All values below are estimates from a machine-learned model of what the named method would give, not calculations or measurements. Some random noise has been added.

ML-predicted HSE06 neutral binding energy (referenced to the two isolated neutral defects, positive if pairing is favoured) for a complex of Sc occupying one Ga site and a single Sb atom replacing Ga at nearest-neighbour separation in GaAs: 0.6 eV.
As for an interstitial Zn atom taken up by the Se vacancy in bulk 2H-WSe2 (remark: all defects neutral), the defect-pair binding energy with ML-predicted HSE06 comes out at 2.4 eV.
In the case of N on the O sublattice as a nearest neighbour of one Mo atom in an interstitial position in rhombohedral LaAlO3, the binding energy (separated minus paired, all defects neutral) from ML-predicted HSE06 is 4.03 eV.
The pair binding strength (energy by which the neutral pair lies below its separate neutral constituents) obtained with ML-predicted HSE06 for the Pt_i defect immediately neighbouring Bi at a site normally held by In in crystalline InGaZnO4, with Ga and Zn ordered in rows is 0.5 eV.
In ML-predicted HSE06, the pair stabilization energy (energy saved by combining two neutral defects into a neutral complex) associated with the Zr-on-Ga substitution immediately neighbouring a vacant Zn site in InGaZnO4 (P2/m) is 2.3 eV.
Modelling the nearest-neighbour pair of Cl on the P sublattice and Co at an interstitial site in InP (F-43m) with ML-predicted HSE06, one finds that the neutral-pair binding energy (positive when the pair is more stable than its separate neutral parts) is 0.5 eV.
With ML-predicted HSE06, the neutral-pair binding energy (positive when the pair is more stable than its separate neutral parts) for C at an interstitial site in the first coordination shell of a single P atom replacing O in rutile GeO2 is 1.61 eV.
Method: ML-predicted HSE06; property: defect-defect binding energy; structure: a complex of P at a site normally held by N and the H_N substitutional defect at nearest-neighbour separation in bulk hexagonal BN (remark: all defects neutral); value: 2.77 eV.
The table lists the ML-predicted HSE06 binding energy (separated minus paired, all defects neutral) for the N-on-Se substitution with an interstitial Zn atom as its nearest neighbour in zinc-blende ZnSe as 2.93 eV.
The neutral binding energy (referenced to the two isolated neutral defects, positive if pairing is favoured) that ML-predicted HSE06 assigns to the Sc_W substitutional defect next to an adsorbed O atom in monolayer WSe2 is 1.5 eV.
